amorphous gallium-tellurium-sulfur (9 at.% Ga, 79 at.% Te and 12 at.% S)
functional: ML-r²SCAN+D3
remark: a learned potential made the glass
predicted electronic gap not counting tail states: 0.9 eV

amorphous Si43Sr42Al15 oxynitride with 39% N
functional: ML-hybrid DFT (HSE06)
remark: a learned potential made the glass
predicted bandgap with tail states: 3.6 eV

amorphous germanium-silicon-selenium-sulfur (50 at.% Ge, 13 at.% Si, 17 at.% Se and 20 at.% S)
functional: ML-r²SCAN+D3
remark: a learned potential made the glass
predicted electronic gap not counting tail states: 1.4 eV

a-Si21.8Mg12.7Ta5.2O42.9N17.5
functional: ML-DFT (r2SCAN)
remark: a learned potential made the glass
predicted bandgap with tail states: 3.0 eV

amorphous germanium-arsenic-antimony (71 at.% Ge, 18 at.% As and 11 at.% Sb)
functional: ML-hybrid DFT (HSE06)
remark: a learned potential made the glass
predicted electronic gap not counting tail states: 1.4 eV

amorphous germanium-tellurium-selenium (28 at.% Ge, 20 at.% Te and 52 at.% Se)
functional: ML-r²SCAN+D3
remark: a learned potential made the glass
predicted electronic gap not counting tail states: 1.4 eV

a-Si15.4Ta11.9Al4.8O67.8
functional: ML-DFT (r2SCAN)
remark: a learned potential made the glass
predicted bandgap with tail states: 3.8 eV

a-Y22.1Si12.7La2.6O62.5
functional: ML-hybrid DFT (HSE06)
remark: a learned potential made the glass
predicted bandgap with tail states: 5.5 eV

amorphous S39Ga61
functional: ML-hybrid DFT (HSE06)
remark: a learned potential made the glass
predicted electronic gap not counting tail states: 2.3 eV

amorphous arsenic-antimony-selenium (29 at.% As, 35 at.% Sb and 36 at.% Se)
functional: ML-hybrid DFT (HSE06)
remark: a learned potential made the glass
predicted electronic gap not counting tail states: 1.6 eV

amorphous As69Ti25Ta6 oxide
functional: ML-DFT (r2SCAN)
remark: a learned potential made the glass
predicted bandgap with tail states: 3.1 eV

amorphous Si56Ti44 oxynitride with 34% N
functional: ML-hybrid DFT (HSE06)
remark: a learned potential made the glass
predicted bandgap with tail states: 2.9 eV

a-AsTe3
functional: ML-hybrid DFT (HSE06)
remark: a learned potential made the glass
predicted electronic gap not counting tail states: 1.2 eV

amorphous arsenic-antimony-selenium-sulfur (17 at.% As, 16 at.% Sb, 50 at.% Se and 17 at.% S)
functional: ML-hybrid DFT (HSE06)
remark: a learned potential made the glass
predicted electronic gap not counting tail states: 2.1 eV

amorphous Ge29P17Sb16Se38
functional: ML-r²SCAN+D3
remark: a learned potential made the glass
predicted electronic gap not counting tail states: 1.2 eV

amorphous Ti68Si28Y4 oxynitride with 6% N
functional: ML-hybrid DFT (HSE06)
remark: a learned potential made the glass
predicted bandgap with tail states: 3.6 eV

amorphous aluminum-germanium-arsenic-tellurium-selenium (13 at.% Al, 17 at.% Ge, 9 at.% As, 54 at.% Te and 7 at.% Se)
functional: ML-hybrid DFT (HSE06)
remark: a learned potential made the glass
predicted electronic gap not counting tail states: 1.5 eV

amorphous Y72Al24In4 oxide
functional: ML-hybrid DFT (HSE06)
remark: a learned potential made the glass
predicted bandgap with tail states: 4.9 eV

amorphous arsenic-selenium-sulfur (50 at.% As, 9 at.% Se and 41 at.% S)
functional: ML-r²SCAN+D3
remark: a learned potential made the glass
predicted electronic gap not counting tail states: 1.8 eV

a-Si24.4Y11.6Sc2.7O42.8N18.4
functional: ML-hybrid DFT (HSE06)
remark: a learned potential made the glass
predicted bandgap with tail states: 4.5 eV

amorphous Al52As24Sc24 oxide
functional: ML-hybrid DFT (HSE06)
remark: a learned potential made the glass
predicted bandgap with tail states: 5.1 eV

a-Si27.9Al5.9Ti2.9O48.7N14.6
functional: ML-DFT (r2SCAN)
remark: a learned potential made the glass
predicted bandgap with tail states: 2.3 eV

a-Ta15Si14.3Sr3.3O63.4N4
functional: ML-hybrid DFT (HSE06)
remark: a learned potential made the glass
predicted bandgap with tail states: 4.4 eV

amorphous Sb15Si4Se66Te15
functional: ML-r²SCAN+D3
remark: a learned potential made the glass
predicted electronic gap not counting tail states: 1.1 eV